A fitted model's guesses for materials that may not exist (not simulated directly)

We ran ML-r2SCAN+rVV10 on RbGeICl2 [Pcca] (at 300 K) and found that its isotopically pure lattice thermal conductivity is 0.5 W/(m K).

We ran an ML model of the study of adsorption in HSE06+D4 (starting from r2SCAN's structures) on the (011) surface of RhSn2 [Fddd, no. 70] and found that its adsorption energy of NH3 by HSE06+D4 is -0.8 eV.